These calculated values have been blurred a little, so none is exact

With approximate HSE06, we obtain for the F-on-N substitution paired with B substituting for Ga at nearest-neighbour distance in wurtzite GaN a binding energy evaluated at mid-gap of 1.13 eV.
Calculations on a single O interstitial directly beside O at an interstitial site in silicon with approximate HSE06 yield a charge-neutral pair binding energy of 0.25 eV.
Calculations on the P_Ge-V_Ge complex in SiGe, ordered as zinc blende (the real alloy is random) with approximate HSE06 (remark: P_Ge–v_Ge(-1) can rearrange into a lower defect; the host may rearrange around P_Ge–v_Ge(-1); P_Ge–v_Ge can rearrange into a lower defect; v_Ge(-2) can rearrange into a lower defect) yield a reaction energy gain for P_Ge(+1) + v_Ge(-2) → P_Ge–v_Ge(-1) of 1.11 eV.
Calculations on a single Al atom replacing Zr adjacent to substitutional Hf on the Zr site in monoclinic ZrO2 (P21/c) with approximate HSE06 yield a fixed-charge binding energy (q = -1) of 0.19 eV.
With approximate HSE06, we obtain for the nearest-neighbour pair of substitutional Al on the Hf site and Ba substituting for Hf in monoclinic HfO2 (remark: the host may rearrange around Al_Hf–Ba_Hf(0); the host may rearrange around Ba_Hf(0)) a neutral-state association energy of 1.94 eV.
Calculations on a nearest-neighbor pair of a H interstitial and Nb replacing a Mo atom in 2H-MoS2 with approximate HSE06 yield a pair binding energy for a Fermi level at mid-gap of 0.62 eV.
Calculations on C replacing an O atom next to Ti replacing a Hf atom in HfZrO4 (Pc) (an ordered alloy) with approximate HSE06 (remark: the host may rearrange around C_O–Ti_Hf(+6); C_O–Ti_Hf(+6) may not be converged; the host may rearrange around C_O(+6); C_O(+6) may not be converged) yield a charge-conserving binding energy for C_O(+6) + Ti_Hf(0) → C_O–Ti_Hf(+6) of 1.49 eV.
With approximate HSE06, we obtain for the C_Si-C_Si complex in α-quartz SiO2 (remark: the host may rearrange around C_Si–C_Si(-1)) a binding energy associated with C_Si(0) + C_Si(0) + e⁻ → C_Si–C_Si(-1) of 1.29 eV.
With approximate HSE06, we obtain for substitutional Ga on the In sublattice paired with a Hf atom occupying an In site in bixbyite In2O3 a binding energy (attraction positive) for Ga_In(0) + Hf_In(+1) → Ga_In–Hf_In(+1) of -0.05 eV.
Calculations on interstitial C immediately neighbouring one C atom in an interstitial position in cubic diamond (C) with approximate HSE06 yield a binding energy evaluated at mid-gap of 6.77 eV.
With approximate HSE06, we obtain for the Ti_Al-Y_Al pair in alpha-Al2O3 (R-3c) a complex binding energy, Ti_Al(-1) + Y_Al(0) → Ti_Al–Y_Al(-1) of 0.03 eV.
Calculations on indium on the gallium site beside substitutional beryllium on the gallium sublattice in β-Ga2O3 with approximate HSE06 yield a binding energy in the neutral charge state of 0.16 eV.
Calculations on Nb on Ti's site next to a vacancy of O in rutile TiO2 (P42/mnm) with approximate HSE06 (remark: sensitive to the host's soft mode) yield a binding energy of the 0 complex of -0.28 eV.
Calculations on the nearest-neighbour pair of Si at a site normally held by Ga and Al at a site normally held by Ga in crystalline InGaZnO4, with Ga and Zn ordered in rows with approximate HSE06 yield a neutral binding energy of -0.17 eV.
Calculations on Zr substituting for Al next to Be substituting for Al in wurtzite AlN with approximate HSE06 yield a binding energy of the neutral pair of 4.02 eV.
With approximate HSE06, we obtain for a nearest-neighbor pair of Zr at a La site and Ge substituting for La in hexagonal La2O3 (P-3m1) a binding energy (positive if they attract) (Ge_La(+1) + Zr_La(+1) → Ge_La–Zr_La(+2)) of 0.43 eV.